Neural-network predictions for possibly hypothetical materials (not first-principles results)

orthorhombic MgSeC₂O₆ (Pmc2₁); ML-r2SCAN+U; average electron effective mass: 3.2 mₑ
Ac2CdS4 (Pba2); ML-r2SCAN; bulk modulus K: 59 GPa